Rough figures, taken from calculations and perturbed at random

| Crystal | Space group | System | Theory | Remark | Result |
|---|---|---|---|---|---|
| α-quartz silica | P3₂21 | F interstitial | approximate HSE06 | F_i can rearrange into a lower defect | transition level below conduction band (0/-1) 6.14 eV |
| monoclinic HfO2 | P21/c | Ca on Hf's site next to N on O's site | approximate HSE06 | - | binding energy (positive if they attract) (Ca_Hf(-2) + N_O(-1) → Ca_Hf–N_O(-3)) -1.12 eV |
| monoclinic zirconia | - | Zr-site Ge paired with Zr-site Mg | approximate HSE06 | - | binding energy (positive if they attract) (Ge_Zr(-2) + Mg_Zr(-2) → Ge_Zr–Mg_Zr(-4)) -0.03 eV |
| α-alumina | R-3c | Al-site Ca paired with a H interstitial | approximate HSE06 | - | binding energy (positive if they attract) (Ca_Al(+1) + H_i(+1) → Ca_Al–H_i(+2)) 0.05 eV |